Surrogate-model predictions (not simulated directly)

## Ag4 Al4 Y3 [#71]
ML-r²SCAN results
longitudinal speed of sound: 4.97 km/s

## Ag2 Hf1 Pd5 [#139]
ML-r²SCAN results
longitudinal speed of sound: 4.46 km/s

## B6 H10 N4 O4 [#2]
ML-r2SCAN+rVV10 results
longitudinal speed of sound: 5.17 km/s

## Al7 Ti3 [#229]
ML-r²SCAN results
longitudinal speed of sound: 7.69 km/s

## In2 Mn3 O8 [#145]
ML-r2SCAN+U results
longitudinal speed of sound: 6.65 km/s

## As8 Dy5 Y3 [#166]
ML-r2SCAN+rVV10 results
longitudinal speed of sound: 4.79 km/s

## C1 Cr1 Fe3 [#221]
ML-r²SCAN results
longitudinal speed of sound: 6.45 km/s

## Al4 S1 Se2 [#166]
ML-r2SCAN+rVV10 results
longitudinal speed of sound: 4.52 km/s

## Cu1 Ni1 Pd1 Te8 Ti1 [#156]
ML-r2SCAN+rVV10 results
longitudinal speed of sound: 3.16 km/s

## Au1 Nb1 Pt2 [#59]
ML-r²SCAN results
longitudinal speed of sound: 4.41 km/s

## Sc2HfGaC [P4/mmm]
ML-r²SCAN results
longitudinal speed of sound: 6.37 km/s

## Ag1 Al2 Au2 Ba1 [#164]
ML-r²SCAN results
longitudinal speed of sound: 3.66 km/s